Every entry in this file is a machine-learned estimate of what the listed functional would return, not a calculated or measured result. Some random noise has been added.

We report the surrogate r²SCAN segregation energy per dopant atom for RuZn3 on silicon (001) with an extra H atom between lattice sites at the interface (remark: an idealized interface) as -1.43 eV.
Next is Se at a site normally held by Ge at an interface site in the iron germanide/germanium (001) stack (remark: an idealized interface), where surrogate r²SCAN puts the bulk-to-interface transfer energy (dopant energy at the best interface site minus that in the semiconductor) at -2.2 eV.
Using surrogate HSE06, we find that the pair binding energy (positive = bound) for neutral pair from neutral constituents for Ca replacing Ge complexed with Sb replacing Si in zinc-blende Si0.5Ge0.5 (ordered alloy) is about 1.6 eV.
Based on surrogate r²SCAN, the dopant segregation energy (positive if the dopant prefers the semiconductor interior to every interface site) for the Fe_i defect at the TiPt3/silicon (001) interface (remark: an idealized interface) is estimated at about -1.2 eV.
The surrogate r2SCAN+rVV10 functional places the work of separation for cobalt (0001) in contact with TiO2-ended cubic perovskite-type strontium titanate (001) across an interface containing Si at an areal density of 5.3 nm^-2 (remark: this method failed a lab check: a work of adhesion's change between two substrates) at about 1.4 J/m2.
Property: incremental interstitial binding energy; system: the complex formed when the Ti interstitial joins a monovacancy with three Al substituted in its first shell in diamond-cubic Ge (remark: all defects neutral); surrogate HSE06 value: 2.52 eV.
For rhodium (001) in contact with hafnium oxide (-111) (baddeleyite type) across an interface containing an amount of C equivalent to 1 ML (remark: not checked against measurements), the impurity-modified work of separation expected from surrogate r²SCAN is 0.01 J/m2.
